film of fcc silver (100) on silicon carbide (110) (F4̄3m) | ML-r2SCAN+rVV10 with HSE06 band edges (remark: this method failed a lab check) | n-type barrier height: 0.66 eV
film of cubic BaMoO₃ (100) on tetragonal magnesium silicon arsenide (101) | ML-r2SCAN+rVV10 with HSE06 band edges (remark: this method failed a lab check) | n-type barrier height: 0.93 eV
film of hexagonal lanthanum (0001) on cubic strontium oxide (100) | ML-r2SCAN+rVV10 with HSE06 band edges (remark: this method failed a lab check) | n-type barrier height: 0.48 eV
Im-3m Ra(100) on I-42d CdSnAs2(110) | ML-r2SCAN+rVV10 with HSE06 band edges (remark: this method failed a lab check) | n-type barrier height: -0.39 eV
film of β-Ta₂N (0001) on cubic boron arsenide (110) | ML-r2SCAN+rVV10 with HSE06 band edges (remark: this method failed a lab check) | n-type barrier height: 1.24 eV
I41/amd Mo2N(001) on P42/nmc HfO2(001) | ML-r2SCAN+rVV10 with HSE06 band edges (remark: this method failed a lab check) | n-type barrier height: 1.72 eV
film of hexagonal magnesium (0001) on tetragonal AlInAs₂ (001) [zincblende (100)] | ML-r2SCAN+rVV10 with HSE06 band edges (remark: this method failed a lab check) | n-type barrier height: 0.61 eV
film of hexagonal titanium (101̄0) on orthorhombic potassium niobate (010) | ML-r2SCAN+rVV10 with HSE06 band edges (remark: this method failed a lab check) | n-type barrier height: -0.16 eV
film of tetragonal dizirconium silicide (101) on cubic scandium nitride (100) | ML-r2SCAN+rVV10 with HSE06 band edges (remark: this method failed a lab check) | n-type barrier height: -0.06 eV
film of CsCl-type TmTl (100) on orthorhombic zinc orthostannate (101) [spinel (111)] | ML-r2SCAN+rVV10 with HSE06 band edges (remark: this method failed a lab check; 4f levels left out) | n-type barrier height: -0.41 eV
film of WC-type molybdenum phosphide (101̄0) on tetragonal AlInP₂ (112) [zincblende (110)] | ML-r2SCAN+rVV10 with HSE06 band edges (remark: this method failed a lab check) | n-type barrier height: 0.80 eV
film of cubic ScPt₃ (110) on cubic Ca₃SnO (100) | ML-r2SCAN+rVV10 with HSE06 band edges (remark: this method failed a lab check) | n-type barrier height: 0.80 eV
film of cubic TiW (111) [bcc (111)] on cubic zirconia (111) | ML-r2SCAN+rVV10 with HSE06 band edges (remark: this method failed a lab check) | n-type barrier height: 0.96 eV
film of cubic ZrRu (110) on orthorhombic antimony trisulfide (100) | ML-r2SCAN+rVV10 with HSE06 band edges (remark: this method failed a lab check) | n-type barrier height: 0.72 eV
Pm-3m MgAu(110) on R-3c Ga2O3(01-12) | ML-r2SCAN+rVV10 with HSE06 band edges (remark: this method failed a lab check) | n-type barrier height: 0.80 eV
Pbcn Mo2C(101) on F-43m ZnS(110) | ML-r2SCAN+rVV10 with HSE06 band edges (remark: this method failed a lab check) | n-type barrier height: 1.31 eV
film of tetragonal tungsten disilicide (001) on orthorhombic germanium selenide (100) | ML-r2SCAN+rVV10 with HSE06 band edges (remark: this method failed a lab check) | n-type barrier height: 0.56 eV
film of fcc gold (111) on tetragonal zinc fluoride (100) | ML-r2SCAN+rVV10 with HSE06 band edges (remark: this method failed a lab check) | n-type barrier height: 1.36 eV
P4/mmm Sr2Nb5O9(001) on Pca21 ZrO2(110), fit 2 | ML-r2SCAN+rVV10 with HSE06 band edges (remark: this method failed a lab check) | n-type barrier height: 1.42 eV
film of anti-ThCr2Si2-type Gd₂BiO₂ (101) on orthorhombic ZrGeTe₄ (010) | ML-r2SCAN+rVV10 with HSE06 band edges (remark: this method failed a lab check; 4f levels left out) | n-type barrier height: 0.36 eV
film of cubic holmium monotelluride (100) on tetragonal AlInAs₂ (001) [zincblende (100)] | ML-r2SCAN+rVV10 with HSE06 band edges (remark: this method failed a lab check; 4f levels left out) | n-type barrier height: 0.35 eV
film of hexagonal vanadium aluminum carbide (0001) on orthorhombic barium zinc fluoride (010) | ML-r2SCAN+rVV10 with HSE06 band edges (remark: this method failed a lab check) | n-type barrier height: 0.95 eV
film of bcc potassium (100) on orthorhombic silicon disulfide (010) | ML-r2SCAN+rVV10 with HSE06 band edges (remark: this method failed a lab check) | n-type barrier height: 0.48 eV
film of fcc aluminum (100) on cubic lutetium titanate (100) | ML-r2SCAN+rVV10 with HSE06 band edges (remark: this method failed a lab check) | n-type barrier height: 0.45 eV
film of tetragonal Nb₅Te₄ (110) on chalcopyrite CaGeN₂ (101) | ML-r2SCAN+rVV10 with HSE06 band edges (remark: this method failed a lab check) | n-type barrier height: 2.18 eV
film of orthorhombic scandium monosilicide (001) on orthorhombic calcium scandate (001) | ML-r2SCAN+rVV10 with HSE06 band edges (remark: this method failed a lab check) | n-type barrier height: 1.13 eV
film of trigonal tantalum hemicarbide (011̄1) on tetragonal Sr₄As₂O (001), fit 2 | ML-r2SCAN+rVV10 with HSE06 band edges (remark: this method failed a lab check) | n-type barrier height: 0.10 eV
film of cubic ruthenium aluminide (110) on monoclinic yttrium disilicate (010) | ML-r2SCAN+rVV10 with HSE06 band edges (remark: this method failed a lab check) | n-type barrier height: 2.94 eV
film of cubic vanadium dihydride (111) on half-Heusler HoAuSn (100) | ML-r2SCAN+rVV10 with HSE06 band edges (remark: this method failed a lab check; 4f levels left out) | n-type barrier height: 0.19 eV
Pm-3m Ba3SnO(110) on P3121 GeO2(10-10) | ML-r2SCAN+rVV10 with HSE06 band edges (remark: this method failed a lab check) | n-type barrier height: 0.86 eV
film of tetragonal iron platinum (100) on cubic antiperovskite Ca₃PN (110) | ML-r2SCAN+rVV10 with HSE06 band edges (remark: this method failed a lab check) | n-type barrier height: 1.16 eV
film of monoclinic hafnium tritelluride (001) on orthorhombic Ca₃SiO (001) | ML-r2SCAN+rVV10 with HSE06 band edges (remark: this method failed a lab check) | n-type barrier height: 0.78 eV